Properties predicted by machine learning for known or invented materials.

According to ML-DFT (r2SCAN), Al$_6$CoFe$_5$ in P2/m has a solar energy absorption of an opaque layer of 45.6 %.

According to ML-r2SCAN shifted to the HSE06 gap, BeS in P63mc has a n(E ⊥ c) at 589 nm of 2.25.

According to ML-r2SCAN+rVV10, rutile-type ruthenium dioxide (110) covered by zinc(0001) (remark: this method failed a lab check) has a contact angle of 1 °.

At the ML-r2SCAN+U and HSE06 level, MnCa$_5$O$_4$ in Pmn2$_1$ shows a hydrostatic d coefficient magnitude of 2.53 pC/N.

According to ML-DFT (r2SCAN), S$_2$IrGa in F-43m has a crystal density of 7.52 g/cm3.

According to ML-DFT (r2SCAN), Ag5SnSe6 in C2/m has an interband ε$_2$ at 2 eV of 5.07.

According to ML-r2SCAN+rVV10 shifted to the HSE06 gap, Sr$_2$TlRbI$_6$ in P2$_1$ has a birefringence (λ = 589 nm) of 0.027.

According to ML-DFT (r2SCAN), Pb$_3$Ni$_4$Si in R-3m has an E$_{coh}$ per atom of 3.89 eV/atom.

At the ML-r2SCAN+U level, PuCaRa$_2$O$_6$ in C2/m shows an ω$_{max}$ of 727 1/cm.

At the ML-DFT (r2SCAN) level, CoLuSi$_2$ in Cmcm shows a R at the reflectance dip of 38.4 %.

At the ML-DFT (r2SCAN) level, MgCTeO5 in Pbca (at 300 K) shows a Γ$_{4ph}$ as a percentage of Γ$_{total}$ for heat-carrying phonons of 7.2.

According to ML-DFT (r2SCAN), Zn$_4$AgSc in F-43m has a spectral reflectance R(λ) at 450 nm of 51.5 %.

According to ML-r2SCAN shifted to the HSE06 gap, SnZr$_3$O$_8$ in P1 has an Abbe number of 39.1.

According to ML-DFT (r2SCAN), Au$_4$Y$_3$LaSr$_2$O$_{14}$ in C2 has a C$_{13}$ of 88 GPa.

At the ML-DFT (r2SCAN) level, Sn$_3$AgLi$_2$Sb$_3$O$_{18}$ in P2$_1$/c shows a predicted volume deformation potential of the minimum direct band gap of -2.12 eV.

At the ML-r2SCAN+rVV10 level, tetragonal germanium dioxide (110) on top of tetragonal Cu$_2$ZnSiTe$_4$(001) shows a shortest film–substrate distance of 2.00 Å.

At the ML-r2SCAN+rVV10 and r2SCAN level, Sc$_4$Se$_3$S$_3$ in Pmc2$_1$ shows a C$_{44}$ of 29.0 GPa.

At the ML-DFT (r2SCAN) level, Se2Pd5Ba5 in C2/m shows a bulk modulus of elasticity of 45 GPa.

According to ML-DFT (r2SCAN), V9Ag2 in C2/m has a spin polarization P at the Fermi energy of 3 %.

At the ML-DFT (r2SCAN) level, In$_2$Er$_5$Sb$_2$ in Cmce shows a ρλ product along the best axis of 46.8 ×10⁻¹⁶ Ω m².

According to ML-DFT (r2SCAN), a neutral Zr vacancy in SrZrRh2Ga2 in P-6m2 has a net moment change per monovacancy (ΔM$_{vac}$) of 0.003 Bohr magnetons.

According to ML-DFT (r2SCAN), Mn$_2$Ni$_3$Ge$_2$Rh$_{11}$ in Cmmm has a magnitude of the spin polarisation of the Fermi-level density of states of 0.7 %.

At the ML-r2SCAN+rVV10 level, Ta-terminated 211 MAX-type Ta$_2$AlC(0001) covered by cadmium(0001) (remark: this method failed a lab check) shows a metal–substrate work of adhesion W$_a$ (not exceeding 2σ_metal) of 0.94 J/m2.

According to ML-r2SCAN+rVV10 and r2SCAN, In$_2$Ag$_2$Te$_3$S in P2$_1$/c has a hole polaron effective mass of 0.358 m_e.

At the ML-DFT (r2SCAN) level, Ba2ZnGa4Ni7Pt8 in P42mc shows an interband ε$_2$ at 0.5 eV of 69.

According to ML-DFT (r2SCAN), VCoRuIr in Pmmm has an interband ε$_2$ at 2 eV of 51.3.

At the ML-r2SCAN+U level, NaHf2TlO8 in I41/a shows a conduction-band effective mass parallel to the ab plane of 0.84 m_e.

At the ML-DFT (r2SCAN) level, ZnPdLaSi in P4/nmm shows a lowest principal unscreened plasma frequency of 3.15 eV.

At the ML-DFT (r2SCAN) level, CoNbSc$_4$Y$_5$ in Pmmm shows a Curie–Weiss θ of 30 K.

At the ML-r2SCAN+rVV10 level, Ba3Sr2La2MgSe8 in I-4m2 shows a ħω_p (max) of 2.56 eV.

At the ML-r2SCAN shifted to the HSE06 gap level, CsNa$_2$Si$_2$AgGe$_2$O$_{10}$ in Pna2$_1$ shows a maximum theoretical PV efficiency for a 0.5-micrometer-thick absorber (direct absorption only) of 0.0 %.

According to ML-DFT (r2SCAN), Rh$_{13}$Pt$_3$Co$_9$ZnCe in I4/mmm has an interband ε$_2$ at 0.5 eV of 112.